Surrogate-model predictions

Within ML-estimated r2SCAN+rVV10, ZrMo2(111) on top of HfIr3(111) is found to have an interfacial work of separation of 5.8 J/m².

palladium(001) on barium tungstate (001) (scheelite structure) was studied in ML-estimated r2SCAN+rVV10 (remark: this method failed a lab check: a work of adhesion's change between two substrates), where its interfacial work of separation equals 0.8 J/m².

Ir3Si(101) on top of Ba2PCl(0001) was studied in ML-estimated r2SCAN+rVV10 (remark: this method failed a lab check: work of separation), where its interfacial work of separation equals 0.8 J/m².

zirconium germanate (001) on top of SrZrN2(10-14) was studied in ML-estimated r2SCAN+rVV10, where its interfacial work of separation equals 1.9 J/m².

hafnium monosilicide (110) on top of LaZn(110) was studied in ML-estimated r2SCAN+rVV10, where its interfacial work of separation equals 2.4 J/m².

Within ML-estimated r2SCAN+rVV10, copper(110) on top of strontium molybdate (101) (remark: this method failed a lab check: work of separation) is found to have an interfacial work of separation of 0.8 J/m².

Within ML-estimated r2SCAN+rVV10, Fm-3m Fe3Al(110) on Pmmn TaNi3(010) is found to have an interfacial work of separation of 4.4 J/m².

Within ML-estimated r2SCAN+rVV10, Pnma Nb2C(100) on Pm-3m Ni3Ge(100) is found to have an interfacial work of separation of 4.7 J/m².

I41/amd In2S3(001) on Fd-3m Si(100) was studied in ML-estimated r2SCAN+rVV10, where its interfacial work of separation equals 1.2 J/m².

Within ML-estimated r2SCAN+rVV10, AlB2-type yttrium disilicide (11-20) on top of copper aluminum ditelluride (110) (remark: this method failed a lab check: work of separation) is found to have an interfacial work of separation of 0.6 J/m².

Within ML-estimated r2SCAN+rVV10, ScPt3(111) on top of titanium ditelluride (0001) is found to have an interfacial work of separation of 1.5 J/m².

Within ML-estimated r2SCAN+rVV10, titanium disilicide (021) [Cmcm] on top of LaZn(110) is found to have an interfacial work of separation of 2.5 J/m².

trinickel phosphide (110) on top of yttrium dihydride (110) was studied in ML-estimated r2SCAN+rVV10, where its interfacial work of separation equals 2.2 J/m².

P4/mmm FeNi(001) on P6222 TaGe2(0001) was studied in ML-estimated r2SCAN+rVV10, where its interfacial work of separation equals 3.9 J/m².

Within ML-estimated r2SCAN+rVV10, silver(001) on B-terminated aluminum diboride (0001) (aluminium diboride structure) (remark: this method has passed no lab check, and failed one on pairs that react) is found to have an interfacial work of separation of 2.1 J/m².

zirconium digermanide (001) on top of dititanium nitride (110) was studied in ML-estimated r2SCAN+rVV10, where its interfacial work of separation equals 3.7 J/m².